Estimates from a network trained on simulations for materials that may not exist (not calculations).

ML-HSE06 + spin-orbit coupling gives the interface of InₓGa₁₋ₓAs (x = 0.8125) with GaAs₁₋ₓSbₓ (x = 0.8125) on GaSb(110) (remark: this method failed a lab check) a conduction band step from In₀.₈₁₂₅Ga₀.₁₈₇₅As to GaAs₀.₁₈₇₅Sb₀.₈₁₂₅ of 0.67 eV.
ML-HSE06 + spin-orbit coupling predicts that the interface of In₀.₅Al₀.₀₆₂₅Ga₀.₄₃₇₅As with ZnₓMg₁₋ₓSe (x = 0.5) on InP(001) (remark: this method failed a lab check) has a conduction band step from In₀.₅Al₀.₀₆₂₅Ga₀.₄₃₇₅As to Zn₀.₅Mg₀.₅Se of 0.72 eV.
ML-HSE06 + spin-orbit coupling predicts that GaAs0.375Sb0.625/ZnTe on InP(001) (remark: this method failed a lab check) has a conduction band step from GaAs₀.₃₇₅Sb₀.₆₂₅ to ZnTe of 0.80 eV.
ML-HSE06 + spin-orbit coupling gives the interface of Zn₀.₄₃₇₅Mg₀.₅₆₂₅S₀.₃₁₂₅Se₀.₆₈₇₅ with InₓGa₁₋ₓP (x = 0.3125) on GaAs(001) (remark: this method failed a lab check) a conduction band step from Zn₀.₄₃₇₅Mg₀.₅₆₂₅S₀.₃₁₂₅Se₀.₆₈₇₅ to In₀.₃₁₂₅Ga₀.₆₈₇₅P of -0.05 eV.
ML-HSE06 + spin-orbit coupling gives the interface of AlP with Ge on GaAs(110) (remark: this method failed a lab check) a conduction band step from AlP to Ge of 0.27 eV.
ML-HSE06 + spin-orbit coupling gives GaAs0.5P0.5/In0.1875Ga0.8125As0.8125P0.1875 on InP(001) (remark: this method failed a lab check) a conduction band step from GaAs₀.₅P₀.₅ to In₀.₁₈₇₅Ga₀.₈₁₂₅As₀.₈₁₂₅P₀.₁₈₇₅ of -0.26 eV.
ML-HSE06 + spin-orbit coupling predicts that the interface of AlₓGa₁₋ₓSb (x = 0.5625) with In₀.₂₅Al₀.₁₂₅Ga₀.₆₂₅As₀.₁₈₇₅Sb₀.₈₁₂₅ on In₀.₀₆₂₅Ga₀.₉₃₇₅Sb(001) (remark: this method failed a lab check) has a conduction band step from Al₀.₅₆₂₅Ga₀.₄₃₇₅Sb to In₀.₂₅Al₀.₁₂₅Ga₀.₆₂₅As₀.₁₈₇₅Sb₀.₈₁₂₅ of -0.61 eV.
ML-HSE06 + spin-orbit coupling gives the interface of AlP₁₋ₓSbₓ (x = 0.3125) with In₀.₀₆₂₅Al₀.₅Ga₀.₄₃₇₅As on In₀.₈₇₅Ga₀.₁₂₅P(001) (remark: this method failed a lab check) a conduction band step from AlP₀.₆₈₇₅Sb₀.₃₁₂₅ to In₀.₀₆₂₅Al₀.₅Ga₀.₄₃₇₅As of 0.29 eV.
ML-HSE06 + spin-orbit coupling gives In0.9375Ga0.0625As/In0.3125Ga0.6875As on GaP0.625Sb0.375(001) (remark: this method failed a lab check) a conduction band step from In₀.₉₃₇₅Ga₀.₀₆₂₅As to In₀.₃₁₂₅Ga₀.₆₈₇₅As of 0.29 eV.
ML-HSE06 + spin-orbit coupling gives the interface of In₀.₅Al₀.₁₈₇₅Ga₀.₃₁₂₅As with InₓGa₁₋ₓAs (x = 0.75) on In₀.₃₁₂₅Ga₀.₆₈₇₅As₀.₆₂₅Sb₀.₃₇₅(001) (remark: this method failed a lab check) a conduction band step from In₀.₅Al₀.₁₈₇₅Ga₀.₃₁₂₅As to In₀.₇₅Ga₀.₂₅As of -0.29 eV.
ML-HSE06 + spin-orbit coupling gives the interface of AlSb with InAs₁₋ₓPₓ (x = 0.5) on GaSb(001) (remark: this method failed a lab check) a conduction band step from AlSb to InAs₀.₅P₀.₅ of -1.18 eV.
ML-HSE06 + spin-orbit coupling predicts that In0.1875Al0.0625Ga0.75As/GaSb0.375P0.625 on GaAs(001) (remark: this method failed a lab check) has a conduction band step from In₀.₁₈₇₅Al₀.₀₆₂₅Ga₀.₇₅As to GaSb₀.₃₇₅P₀.₆₂₅ of 0.50 eV.
ML-HSE06 + spin-orbit coupling predicts that Al0.6875Ga0.3125P/Si0.125Ge0.875 on Ge(110) (remark: this method failed a lab check) has a conduction band step from Al₀.₆₈₇₅Ga₀.₃₁₂₅P to Si₀.₁₂₅Ge₀.₈₇₅ of 0.09 eV.
ML-HSE06 + spin-orbit coupling gives the interface of Si₁₋ₓGeₓ (x = 0.875) with Si₁₋ₓGeₓ (x = 0.4375) on Si₀.₇₅Ge₀.₂₅(001) (remark: this method failed a lab check) a conduction band step from Si₀.₁₂₅Ge₀.₈₇₅ to Si₀.₅₆₂₅Ge₀.₄₃₇₅ of -0.18 eV.
ML-HSE06 + spin-orbit coupling gives the interface of MgS with In₀.₃₁₂₅Al₀.₆₈₇₅As₀.₇₅P₀.₂₅ on In₀.₃₇₅Ga₀.₆₂₅As(001) (remark: this method failed a lab check) a conduction band step from MgS to In₀.₃₁₂₅Al₀.₆₈₇₅As₀.₇₅P₀.₂₅ of -0.22 eV.
ML-HSE06 + spin-orbit coupling gives the interface of HgₓMg₁₋ₓS (x = 0.1875) with CdₓMg₁₋ₓS (x = 0.5625) on GaAs(001) (remark: this method failed a lab check) a conduction band step from Hg₀.₁₈₇₅Mg₀.₈₁₂₅S to Cd₀.₅₆₂₅Mg₀.₄₃₇₅S of -0.09 eV.
ML-HSE06 + spin-orbit coupling gives the interface of HgₓZn₁₋ₓTe (x = 0.4375) with CdS₁₋ₓTeₓ (x = 0.8125) on CdTe(001) (remark: this method failed a lab check) a conduction band step from Hg₀.₄₃₇₅Zn₀.₅₆₂₅Te to CdS₀.₁₈₇₅Te₀.₈₁₂₅ of 0.13 eV.
ML-HSE06 + spin-orbit coupling gives the interface of In₀.₁₈₇₅Al₀.₁₂₅Ga₀.₆₈₇₅As with AlAs₁₋ₓPₓ (x = 0.25) on AlAs₀.₆₂₅P₀.₃₇₅(001) (remark: this method failed a lab check) a conduction band step from In₀.₁₈₇₅Al₀.₁₂₅Ga₀.₆₈₇₅As to AlAs₀.₇₅P₀.₂₅ of -0.05 eV.
ML-HSE06 + spin-orbit coupling gives the interface of ZnₓCd₁₋ₓSe (x = 0.375) with In₀.₀₆₂₅Al₀.₀₆₂₅Ga₀.₈₇₅Sb on InP(001) (remark: this method failed a lab check) a conduction band step from Zn₀.₃₇₅Cd₀.₆₂₅Se to In₀.₀₆₂₅Al₀.₀₆₂₅Ga₀.₈₇₅Sb of 0.69 eV.
ML-HSE06 + spin-orbit coupling gives the interface of In₀.₅Al₀.₁₂₅Ga₀.₃₇₅As with AlAs on In₀.₇₅Al₀.₂₅As(001) (remark: this method failed a lab check) a conduction band step from In₀.₅Al₀.₁₂₅Ga₀.₃₇₅As to AlAs of 0.55 eV.
ML-HSE06 + spin-orbit coupling predicts that the interface of In₀.₇₅Ga₀.₂₅As₀.₈₇₅Sb₀.₁₂₅ with Hg₀.₅₆₂₅Cd₀.₄₃₇₅Se₀.₉₃₇₅Te₀.₀₆₂₅ on InP(001) (remark: this method failed a lab check) has a conduction band step from In₀.₇₅Ga₀.₂₅As₀.₈₇₅Sb₀.₁₂₅ to Hg₀.₅₆₂₅Cd₀.₄₃₇₅Se₀.₉₃₇₅Te₀.₀₆₂₅ of -0.41 eV.
ML-HSE06 + spin-orbit coupling predicts that the interface of In₀.₂₅Al₀.₆₂₅Ga₀.₁₂₅N with In₀.₁₈₇₅Al₀.₃₇₅Ga₀.₄₃₇₅N on GaN(10−10) (remark: this method failed a lab check) has a conduction band step from In₀.₂₅Al₀.₆₂₅Ga₀.₁₂₅N to In₀.₁₈₇₅Al₀.₃₇₅Ga₀.₄₃₇₅N of -0.08 eV.
ML-HSE06 + spin-orbit coupling gives the interface of ZnₓMg₁₋ₓSe (x = 0.75) with GaAs₁₋ₓPₓ (x = 0.875) on Ge(110) (remark: this method failed a lab check) a conduction band step from Zn₀.₇₅Mg₀.₂₅Se to GaAs₀.₁₂₅P₀.₈₇₅ of 0.03 eV.
ML-HSE06 + spin-orbit coupling predicts that the interface of Zn₀.₆₈₇₅Cd₀.₃₁₂₅Se₀.₈₁₂₅Te₀.₁₈₇₅ with Al₀.₈₁₂₅Ga₀.₁₈₇₅As₀.₇₅Sb₀.₂₅ on InP(001) (remark: this method failed a lab check) has a conduction band step from Zn₀.₆₈₇₅Cd₀.₃₁₂₅Se₀.₈₁₂₅Te₀.₁₈₇₅ to Al₀.₈₁₂₅Ga₀.₁₈₇₅As₀.₇₅Sb₀.₂₅ of 0.51 eV.
ML-HSE06 + spin-orbit coupling predicts that the interface of InₓGa₁₋ₓAs (x = 0.4375) with In₀.₁₂₅Al₀.₁₂₅Ga₀.₇₅As on Ge(110) (remark: this method failed a lab check) has a conduction band step from In₀.₄₃₇₅Ga₀.₅₆₂₅As to In₀.₁₂₅Al₀.₁₂₅Ga₀.₇₅As of 0.27 eV.
ML-HSE06 + spin-orbit coupling predicts that the interface of InAs with In₀.₄₃₇₅Al₀.₄₃₇₅Ga₀.₁₂₅As on GaSb(001) (remark: this method failed a lab check) has a conduction band step from InAs to In₀.₄₃₇₅Al₀.₄₃₇₅Ga₀.₁₂₅As of 0.53 eV.
ML-HSE06 + spin-orbit coupling predicts that the interface of In₀.₈₁₂₅Ga₀.₁₈₇₅As₀.₆₈₇₅P₀.₃₁₂₅ with Al₀.₆₂₅Ga₀.₃₇₅As₀.₀₆₂₅Sb₀.₉₃₇₅ on AlAs(001) (remark: this method failed a lab check) has a conduction band step from In₀.₈₁₂₅Ga₀.₁₈₇₅As₀.₆₈₇₅P₀.₃₁₂₅ to Al₀.₆₂₅Ga₀.₃₇₅As₀.₀₆₂₅Sb₀.₉₃₇₅ of 0.52 eV.
ML-HSE06 + spin-orbit coupling gives the interface of Si₁₋ₓGeₓ (x = 0.75) with Ge₁₋ₓSnₓ (x = 0.09375) on InP(001) (remark: this method failed a lab check) a conduction band step from Si₀.₂₅Ge₀.₇₅ to Ge₀.₉₀₆₂₅Sn₀.₀₉₃₇₅ of -0.09 eV.
ML-HSE06 + spin-orbit coupling predicts that the interface of In₀.₄₃₇₅Ga₀.₅₆₂₅As₀.₆₈₇₅P₀.₃₁₂₅ with InₓAl₁₋ₓP (x = 0.9375) on GaAs(001) (remark: this method failed a lab check) has a conduction band step from In₀.₄₃₇₅Ga₀.₅₆₂₅As₀.₆₈₇₅P₀.₃₁₂₅ to In₀.₉₃₇₅Al₀.₀₆₂₅P of 0.11 eV.
ML-HSE06 + spin-orbit coupling gives the interface of In₀.₁₈₇₅Al₀.₇₅Ga₀.₀₆₂₅As with In₀.₅₆₂₅Al₀.₁₈₇₅Ga₀.₂₅P on GaAs(001) (remark: this method failed a lab check) a conduction band step from In₀.₁₈₇₅Al₀.₇₅Ga₀.₀₆₂₅As to In₀.₅₆₂₅Al₀.₁₈₇₅Ga₀.₂₅P of 0.03 eV.
ML-HSE06 + spin-orbit coupling predicts that the interface of InₓGa₁₋ₓAs (x = 0.25) with AlₓGa₁₋ₓAs (x = 0.375) on InP(001) (remark: this method failed a lab check) has a conduction band step from In₀.₂₅Ga₀.₇₅As to Al₀.₃₇₅Ga₀.₆₂₅As of 0.51 eV.
ML-HSE06 + spin-orbit coupling predicts that the interface of In₀.₁₂₅Al₀.₅₆₂₅Ga₀.₃₁₂₅As with In₀.₂₅Al₀.₇₅As₀.₁₈₇₅Sb₀.₈₁₂₅ on InP(001) (remark: this method failed a lab check) has a conduction band step from In₀.₁₂₅Al₀.₅₆₂₅Ga₀.₃₁₂₅As to In₀.₂₅Al₀.₇₅As₀.₁₈₇₅Sb₀.₈₁₂₅ of 0.23 eV.